Estimates, from a fitted model

# ML-estimated thermal conductivity [W/(m K)]; ML-estimated characteristic Debye temperature [K]; ML-estimated volume per atom V₀ [Å³]; ML-estimated melting temperature [kelvin]; ML-estimated Vickers hardness [gigapascals]
LiBiSe₂ 0.81 204 24 1100 0.98
BiNaOSe 0.92 213 21 1100 1.27
Mn₂IrSb 6.1 243 15.6 1500 4.36
Li₂PdBr₆ 1.41 153 25 580 0.98
RbMgBi (space group P4/nmm) 2.52 187 35 1100 1.28
thallium(I) orthovanadate 0.96 156 19.3 930 1.46
Ca₂ScRuO₆ 3.94 551 11.9 2100 10.9
Sr(HO)₂ 8.1 337 12.0 1000 2.54
ZnSnP1.2As0.8 3.29 320 24 1100 5.6
Cs₃Hg₂Cl₇ 0.429 113 34 610 0.476
Mn₃PtO₈ 14.5 565 9.8 1700 13.7
CsLaTe₂ 1.22 153 43 1500 1.15
Fe2SiO5 7.5 602 10.8 1700 8.9
scandium digermanate (space group No. 12) 7.8 553 12.3 1900 8.8
Er₂Tm₂Lu₂Si₆O₂₁ 4.02 481 12.6 2100 9.3
Na₀.₄₆K₀.₅₄AsSe₂ 0.88 171 28 680 0.75
LiNd 19.5 194 29 870 0.53
YSbAu 1.95 234 24 1700 3.30
Sr₃MgIn₂GeP₆ 1.63 302 24 1400 4.90
BeGeAs2 (space group I-42d) 36.2 409 19.6 1400 8.7
GaSiTe₃ (space group No. 147) 1.05 183 30 880 1.62
Rh₃Ge₂S₂ 6.4 344 15.7 1300 6.6
Zn₂STe 5.2 269 24 1500 1.86
ZrNiGe 6.7 444 15.6 1900 7.1